Rough figures, taken from calculations and perturbed at random.

Next is Mg on Ga's site next to a vacancy of As in zinc-blende GaAs (F-43m), where approximate HSE06 hybrid DFT puts the transition level ε(2+/0) measured from the VBM at about -0.1 eV.
For platinum diffusing interstitially in rhombohedral LiTaO3 (q = +2), we find the approximate r2SCAN meta-GGA three-dimensional migration energy to be 1.4 eV.
For reference, the approximate r2SCAN meta-GGA highest TS energy among impurity hops for the germanium–vacancy pair moving on the zirconium sublattice in monoclinic ZrO2 (q = -4) is 2.5 eV.
Using approximate HSE06 hybrid DFT, we find that the metastable transition level ε(-/2-) measured down from the CBM for Si on Hf's site next to Si on Hf's site in HfZrO4 (Pc, an ordered alloy) (remark: some electrons of Si_Hf–Si_Hf(-2) may be the host's own) is 0.5 eV.
Using approximate HSE06 hybrid DFT, we find that the transition level ε(2+/+) measured down from the CBM for Al on Zr's site next to La on Hf's site in HfZrO4 (Pc, an ordered alloy) (remark: the host may rearrange around Al_Zr–La_Hf(+2); the host may rearrange around Al_Zr–La_Hf(+1)) is about 4.7 eV.
Within the approximate HSE06 hybrid DFT approximation, the transition level ε(-/2-) measured down from the CBM for a magnesium–vacancy defect pair (Mg_{Zn}–V_{Zn}) in zincite (ZnO) takes the value 1.35 eV.
Approximate HSE06 (Ansatz, unrelaxed) puts the change in n-type Schottky barrier height for B for Si in plane 3 (site 2, with 4 Si as neighbours) at a contact of amorphous Ti0.50Si0.50 on Si, sample 10 at 0.7 eV.
The energy of the interstitial configuration in the interior of germanium, measured from the primary interface site that approximate r2SCAN meta-GGA assigns to interstitial Li at the Ge/Si(001) interface (incorporated dose: 1.69x10^14 at/cm2) is about 0.12 eV.
Method: approximate r2SCAN meta-GGA; property: upper limit of the migration energy for three-dimensional diffusion; structure: the yttrium–vacancy pair moving on the titanium sublattice in rutile TiO2 (q = -5) (remark: The guest and the vacancy have formal charges of one sign, so they may repel, and be kept together only by the definition); value: 2.79 eV.
Property: three-dimensional migration energy; system: tin diffusing interstitially in zincblende GaSb (q = +2); approximate HSE06 hybrid DFT value: about 1.95 eV.
[approximate HSE06 hybrid DFT] The transition level ε(2+/+) measured from the VBM for a carbon–sodium defect pair (C_{O}–Na_{i}) in alpha-quartz SiO2 (P3221) (remark: C_O–Na_i(+2) may not be converged; C_O–Na_i(+1) is lower with its parts further apart) is 1.1 eV.
Approximate r2SCAN meta-GGA predicts the activation energy for diffusion for the silicon–vacancy pair moving on the titanium sublattice in hcp Ti to be 3.68 eV.
The transition level ε(2+/0) measured from the VBM for a chlorine–hydrogen defect pair (Cl_{O}–H_{i}) in monoclinic ZrO2 (P21/c), according to approximate HSE06 hybrid DFT, is 3.85 eV.
With approximate r²SCAN+rVV10 with HSE06 band edges, the VBM of ZnSnSb2 relative to CuAlTe2 for I-42d ZnSnSb2(100) on I-42d CuAlTe2(110) is 0.6 eV.
In approximate r2SCAN meta-GGA, the solute-vacancy binding energy (positive = attractive) associated with Ge migration by the vacancy mechanism in Rh (Fm-3m, fcc, on Rh's site, paired with a vacancy of Rh) is about 0.17 eV.
We consider an interstitial oxygen impurity at the film-substrate interface of Si0.75Ge0.25 on Si(001) (incorporated dose: 1.69x10^14 at/cm2) (remark: the alloy is an ordered stand-in; a nearly equal site gives another shift), for which the approximate HSE06 hybrid DFT E_seg (from bulk Si) is about 0.01 eV.
Checked the approximate r²SCAN+rVV10 work of separation for P63/mmc SrAgP(10-12) on P41212 MgAs4(101) and got about 1.28 J m-2.
The solute-vacancy binding energy (positive = attractive) for the cobalt–vacancy pair moving on the silver sublattice in fcc Ag, according to approximate r2SCAN meta-GGA, is about 0.02 eV.
